Estimated by a model fitted to DFT

According to ML-r²SCAN+rVV10, the I4/mmm Pt₂Si(100)/C2/c Cu₆Sn₅(001) interface has a work of separation of 2.43 J/m². At the ML-r²SCAN+rVV10 level, the Fm3̄m TiC(100)/P3̄m1 Sb₂Te(0001) interface shows a work of separation of 0.67 J/m².